Surrogate-model predictions

Q: What does estimated HSE06 give for a complex of O-site N and Hf-site Na in m-HfO₂?
A: The binding energy (positive if they attract) (N_O(+4) + Na_Hf(0) → N_O–Na_Hf(+4)) is 3.35 eV.

Task: estimate the ML-estimated HSE06 result for a complex of O-site F and Al-site Sn in theta-Al₂O₃ (remark: shallow levels aren't counted).
Answer: transition level above valence band (0/-2) 6.15 eV

Task: estimate the ML-HSE06 result for migration of the Te_O–V_O pair in O2 Si1 (space group P3₂21) (α-quartz, charge state 0).
Answer: migration barrier 5.16 eV

Q: What does surrogate HSE06 give for a complex of Zr-site Al and the Zr vacancy in m-ZrO₂?
A: The binding energy (positive if they attract) (Fermi level at the host's own trapped hole's level) is 0.73 eV.

Q: What does ML-estimated HSE06 give for a complex of Si-site Be and Si-site vanadium in 4H-SiC (space group P6₃mc) (remark: shallow levels aren't counted)?
A: The transition level above valence band (-1/-2) is 1.96 eV.

Q: What does ML-predicted HSE06 give for a complex of Ga-site Y and Ga-site Zn in α-GaN?
A: The binding energy (positive if they attract) (Y_Ga(0) + Zn_Ga(0) → Y_Ga–Zn_Ga(0)) is 0.12 eV.

Task: estimate the ML-estimated HSE06 result for a complex of Al-site In and Al-site Y in wurtzite AlN (remark: shallow levels aren't counted).
Answer: transition level above valence band (+1/0) 0.13 eV

Q: What does ML-HSE06 give for a complex of an In substitutional and a Zn substitutional in diamond cubic Si (remark: shallow levels aren't counted)?
A: The transition level above valence band (+1/0) is 0.01 eV.

Task: estimate the ML-estimated HSE06 result for a complex of Zr-site In and Zr-site Mn in Hf1 O4 Zr1 (space group Pc) (an ordered alloy) (remark: shallow levels aren't counted).
Answer: transition level above valence band (+2/+1) 0.55 eV

Task: estimate the ML-predicted HSE06 result for a complex of Ga-site P and the Mn interstitial in beta-Ga₂O₃ (space group C2/m).
Answer: binding energy (positive if they attract) (P_Ga(+2) + Mn_i(+1) → P_Ga–Mn_i(+3)) -0.45 eV

Task: estimate the surrogate HSE06 result for K on C's site next to S on C's site in C (space group Fd-3m).
Answer: binding energy (positive if they attract) (between neutral defects) 7.31 eV

Q: What does ML-r²SCAN give for diffusion of interstitial Bi in Hf1 O4 Si1 (space group I4₁/amd) (zircon-type, charge state +1)?
A: The migration barrier is 0.42 eV.

Task: estimate the ML-estimated r²SCAN result for diffusion of interstitial Re in O2 Sn1 (space group P4₂/mnm) (rutile, charge state +4).
Answer: migration barrier 1.71 eV